Approximate values from a learned model for materials that may not exist

## amorphous Si59Ge17N15B9 oxide
ML-r2SCAN+rVV10 results
remark: a learned potential made the glass
density: 2.7 g/cm^3

## Ba$_3$Zn$_2$In$_3$ (space group P$\bar{1}$, No. 2)
ML-DFT-r2SCAN results
G: 14 GPa

## film of nickel (001) on platinum silicide (011)
ML-r2SCAN+rVV10 results
remark: this method failed a lab check
work of separation (WoS): 3.6 J/m2

## GaCl2 (space group Pnna), (001) surface, from the bulk band edges
ML-r2SCAN+rVV10 results
IP: 7.2 eV

## Sn$_4$Se$_9$ (space group C2/m, No. 12), neutral tin vacancy (VSn), Sn-rich growth conditions
ML-DFT-r2SCAN results
defect formation energy: 2.3 eV

## a-Si–Al–O–N (22.6 at.% Si, 14.5 at.% Al, 54.7 at.% O and 8.2 at.% N)
ML-r2SCAN+rVV10 results
remark: a learned potential made the glass
Young's modulus (Y): 109 GPa

## monolayer Bi2Se3 on ZrSiTe
ML-r2SCAN+rVV10 with HSE06 band edges results
remark: this method failed a lab check
barrier height Φ$_{Bn}$: -0.4 eV

## CaLa8S12 (space group Cc)
ML-DFT-r2SCAN results
ħω_p: 1.5 eV